Estimates for ideal, clean interfaces

{"compound": "La(111)/Ta2O5(110) stack", "method": "surrogate r2SCAN+rVV10", "remark": "this method failed a lab check: a work of adhesion's change between two substrates", "work of separation [J/m²]": 2.4}
{"compound": "Ni3C(11-23)/ZrW2(100)", "method": "surrogate r2SCAN+rVV10", "work of separation [J/m²]": 5}
{"compound": "Sr2Sn(001)/CdP2(100)", "method": "surrogate r2SCAN+rVV10", "work of separation [J/m²]": 1}
{"compound": "LaCuO2(01-12)/CuGaS2(110)", "method": "surrogate r2SCAN+rVV10", "work of separation [J/m²]": 0.6}